Estimated by a model fitted to DFT

NbP(001) (I4₁md)/Ba₂ZnAs₂(010) (Ibam) interface by ML-predicted r2SCAN+rVV10 (remark: this method failed a lab check: work of separation) → work of separation W_sep 1.6 J m⁻²
TbMg(100) (Pm3̄m)/OsP₂(101) (Pnnm) interface by ML-predicted r2SCAN+rVV10 (remark: this method failed a lab check: work of separation) → work of separation W_sep 3.6 J m⁻²
MgS(100) (Fm3̄m)/YCuO₂(101̄0) (P6₃/mmc) interface by ML-predicted r2SCAN+rVV10 → work of separation W_sep 1.4 J m⁻²
TbZn(110) (Pm3̄m)/MgB₂(101̄1) (P6/mmm) interface by ML-predicted r2SCAN+rVV10 → work of separation W_sep 2.3 J m⁻²
Nb₃B₂(100) (P4/mbm)/TiO₂(110) (P4₂/mnm) interface by ML-predicted r2SCAN+rVV10 (remark: this method failed a lab check: work of separation) → work of separation W_sep 2.6 J m⁻²
PbTiO₃(100) (Pm3̄m)/WSe₂(0001) (P6₃/mmc) interface by ML-predicted r2SCAN+rVV10 → work of separation W_sep 0.5 J m⁻²
KI(100) (Fm3̄m)/Cu₃VSe₄(100) (P4̄3m) interface by ML-predicted r2SCAN+rVV10 → work of separation W_sep 0.5 J m⁻²
Ti₅Si₄(001) (P4₁2₁2)/SrCaGe(100) (Pnma) interface by ML-predicted r2SCAN+rVV10 (remark: this method failed a lab check: work of separation) → work of separation W_sep 1.7 J m⁻²